Surrogate-model predictions

crystal; case; method; result
baddeleyite-type HfO2; La_Hf-F_i pair; surrogate HSE06; binding energy when E_F lies at the host's own trapped hole's level 1.34 eV
monoclinic ZrO2; C_O-Be_i complex; estimated HSE06; complex binding energy for total charge +8 -1.53 eV